Neural-network predictions

We ran ML-r2SCAN+rVV10 with HSE06 band edges on MoSi₂(110)/monolayer MoSSe (Se side down) (remark: this method failed a lab check) and found that its electron Schottky barrier is 0.7 eV. When Cd(0001)/monolayer SnSe is calculated with ML-r2SCAN+rVV10 with HSE06 band edges (remark: this method failed a lab check), the electron Schottky barrier is 0.6 eV. We ran ML-r2SCAN+rVV10 with HSE06 band edges on Ti(112̄0)/monolayer ZrNCl (remark: this method failed a lab check) and found that its electron Schottky barrier is -0.2 eV. We ran ML-r2SCAN+rVV10 with HSE06 band edges on As(0001)/monolayer GeSe (remark: this method failed a lab check) and found that its electron Schottky barrier is 1.2 eV. When WSi₂(110)/monolayer ZrNCl is calculated with ML-r2SCAN+rVV10 with HSE06 band edges (remark: this method failed a lab check), the electron Schottky barrier is 0.1 eV. When NbS₂/monolayer MoSi₂N₄ is calculated with ML-r2SCAN+rVV10 with HSE06 band edges (remark: this method failed a lab check), the electron Schottky barrier is 2.0 eV. When monolayer MoSe2 on NbC(100) is calculated with ML-r2SCAN+rVV10 with HSE06 band edges (remark: this method failed a lab check), the electron Schottky barrier is 0.3 eV. We ran ML-r2SCAN+rVV10 with HSE06 band edges on NbS₂/monolayer SnSe₂ (remark: this method failed a lab check) and found that its electron Schottky barrier is 1.0 eV. When NiTe₂/monolayer Sb₂Te₃ is calculated with ML-r2SCAN+rVV10 with HSE06 band edges (remark: this method failed a lab check), the electron Schottky barrier is 0.0 eV. We ran ML-r2SCAN+rVV10 with HSE06 band edges on Pt(110)/monolayer BiOI (remark: this method failed a lab check) and found that its electron Schottky barrier is -0.3 eV. We ran ML-r2SCAN+rVV10 with HSE06 band edges on Mg(0001)/monolayer HfSe₂ (remark: this method failed a lab check) and found that its electron Schottky barrier is 0.2 eV. When Os(0001)/monolayer MoSi₂N₄ is calculated with ML-r2SCAN+rVV10 with HSE06 band edges (remark: this method failed a lab check), the electron Schottky barrier is 1.0 eV.